Estimates from a network trained on simulations for known or invented materials

Fm-3m Li2Te(110) on Fm-3m SrS(100) by ML-r2SCAN+rVV10 with HSE06 band edges => valence-band offset (Li2Te minus SrS) 1.0 eV